At the ML-r2SCAN+U level, trigonal BaFeCrF₆ [P3m1] (remark: without LO-TO splitting) shows a highest-frequency Γ mode without LO–TO splitting of 541 cm^-1. At the ML-r²SCAN level, Li3PSe4 [Pmn21] (remark: without LO-TO splitting) shows a highest-frequency Γ mode without LO–TO splitting of 464 cm^-1. According to ML-r²SCAN, LiLa(CO3)2 [C2/c] (remark: without LO-TO splitting) has a highest-frequency Γ mode without LO–TO splitting of 1540 cm^-1. According to ML-r2SCAN+rVV10, triclinic C₂₂H₂₄La₂O₁₆ [P-1] (remark: without LO-TO splitting) has a highest-frequency Γ mode without LO–TO splitting of 3553 cm^-1. At the ML-r2SCANh level, monoclinic Cu₂CdGeTe₂S₂ [C2] (remark: without LO-TO splitting) shows a highest-frequency Γ mode without LO–TO splitting of 340 cm^-1. According to ML-r²SCAN, hexagonal Ti₁₅Al₆Zn₂Pt [P6₃/mmc] (remark: without LO-TO splitting) has a highest-frequency Γ mode without LO–TO splitting of 390 cm^-1. According to ML-r²SCAN, AgAuSc2O4 [Pna21] (remark: without LO-TO splitting) has a highest-frequency Γ mode without LO–TO splitting of 685 cm^-1. At the ML-r²SCAN level, LiSbTe3O12 [P2] (remark: without LO-TO splitting) shows a highest-frequency Γ mode without LO–TO splitting of 856 cm^-1. At the ML-r2SCAN+rVV10 level, KNaIBr [Fm-3m] (remark: without LO-TO splitting) shows a highest-frequency Γ mode without LO–TO splitting of 151 cm^-1. According to ML-r²SCAN, monoclinic KLa₂VO₆ [C2/m] (remark: without LO-TO splitting) has a highest-frequency Γ mode without LO–TO splitting of 857 cm^-1. According to ML-r2SCAN+U, Sr2CoVO6 [I4/m] (remark: without LO-TO splitting) has a highest-frequency Γ mode without LO–TO splitting of 801 cm^-1. According to ML-r²SCAN, monoclinic BaRh₂(SO₃)₄ [P2/m] (remark: without LO-TO splitting) has a highest-frequency Γ mode without LO–TO splitting of 1091 cm^-1. According to ML-r²SCAN, orthorhombic Ca₂Y₂Al₃Cr₃O₁₄ [Cmm2] (remark: without LO-TO splitting) has a highest-frequency Γ mode without LO–TO splitting of 820 cm^-1. At the ML-r²SCAN level, monoclinic Gd(CN₂)F [Cm] (remark: without LO-TO splitting) shows a highest-frequency Γ mode without LO–TO splitting of 2225 cm^-1. At the ML-r²SCAN level, KSr2BiF8 [C2] (remark: without LO-TO splitting) shows a highest-frequency Γ mode without LO–TO splitting of 389 cm^-1. At the ML-r2SCAN+U level, orthorhombic CoPO₄ [Cmcm] (remark: without LO-TO splitting) shows a highest-frequency Γ mode without LO–TO splitting of 1142 cm^-1. At the ML-B3LYP level, tetragonal MgAu₂O₄ [I4₁/a] (remark: without LO-TO splitting) shows a highest-frequency Γ mode without LO–TO splitting of 657 cm^-1. According to ML-r2SCAN+rVV10, trigonal SnS₂O₆F₂ [P-3] (remark: without LO-TO splitting) has a highest-frequency Γ mode without LO–TO splitting of 1237 cm^-1. According to ML-r²SCAN, cubic CoB [F-43m] (remark: without LO-TO splitting) has a highest-frequency Γ mode without LO–TO splitting of 698 cm^-1. At the ML-r2SCAN+rVV10 level, cubic AgIn₃₁P₃₂ [P-43m] (remark: without LO-TO splitting) shows a highest-frequency Γ mode without LO–TO splitting of 352 cm^-1. According to ML-r2SCAN+U+rVV10, Cu3PdCl8 [C2/m] (remark: without LO-TO splitting) has a highest-frequency Γ mode without LO–TO splitting of 352 cm^-1. At the ML-r²SCAN level, monoclinic YS₂ [P2₁/c] (remark: without LO-TO splitting) shows a highest-frequency Γ mode without LO–TO splitting of 401 cm^-1. At the ML-r2SCAN+rVV10 level, monoclinic CdInGaTeSe₃ [P2₁] (remark: without LO-TO splitting) shows a highest-frequency Γ mode without LO–TO splitting of 242 cm^-1. At the ML-r2SCAN+rVV10 level, BaCu2SnSe3S [P1] (remark: without LO-TO splitting) shows a highest-frequency Γ mode without LO–TO splitting of 333 cm^-1.